Estimated by a model fitted to DFT

ML-estimated HSE06 run on ceria (CeO2), Cu_Ce-Ge_Ce pair finished: binding energy of the complex formed via Cu_Ce(-1) + Ge_Ce(0) → Cu_Ce–Ge_Ce(-1) = 0.64 eV
surrogate HSE06 run on monoclinic Ga2O3, P atom occupying an O site beside Nb at a Ga site finished: binding energy (positive if they attract) (Nb_Ga(+1) + P_O(-1) → Nb_Ga–P_O(0)) = 0.57 eV
estimated HSE06 run on monoclinic HfO2, Ta_Hf-Li_i complex finished: binding energy (positive if they attract) (Fermi level at mid-gap) = -0.13 eV
surrogate HSE06 run on diamond (C), F at an interstitial site next to substitutional Ga on the C site finished: charge-conserving binding energy for Ga_C(-1) + F_i(-1) → Ga_C–F_i(-2) = -1.14 eV